## TmTa₂InGe₃N₇ [Cmcm]
ML-r2SCAN results
shear modulus: 79 GPa

## Hg₂Cd₂ZnTe₅ [C2]
ML-r2SCAN results
shear modulus: 15.8 GPa

## Y₃SiTe₂ [C2/m]
ML-r2SCAN+rVV10 results
shear modulus: 42.4 GPa

## AlPt₅Zn₄ [P4/mmm]
ML-r2SCAN results
shear modulus: 75 GPa

## Lu₃Al₃Ga₈ [Immm]
ML-r2SCAN results
shear modulus: 39.6 GPa

## Au₄GeBi₂ [P2₁/m]
ML-r2SCAN results
shear modulus: 14.5 GPa

## YNiGaAl3 [Cmcm]
ML-r2SCAN results
shear modulus: 61 GPa

## Sn₁₆AgGe₁₁ [P4̄]
ML-r2SCAN results
shear modulus: 24.9 GPa

## Fe₇Sn₄Zr₄ [P4̄3m]
ML-PBEsol results
shear modulus: 77 GPa

## MgLa(PO₄)F₂ [Cc]
ML-r2SCAN results
shear modulus: 52 GPa

## Pd₂Cu₁₁Zn₇ [Pmmm]
ML-r2SCAN results
shear modulus: 43.7 GPa

## Fr₅Ga₂Po₅H₄Au [Immm]
ML-r2SCAN results
shear modulus: 5.2 GPa

## Hf2V3Ir [R-3m]
ML-r2SCAN results
shear modulus: 88 GPa

## RbNaHfSeO6 [P21]
ML-r2SCAN+rVV10 results
shear modulus: 71 GPa

## Y₃Ge₄ [I4̄3d]
ML-r2SCAN results
shear modulus: 39.5 GPa

## Ca₂Y₃Fe₂Nb₂P₂N₇ [I4/mmm]
ML-r2SCAN results
shear modulus: 78 GPa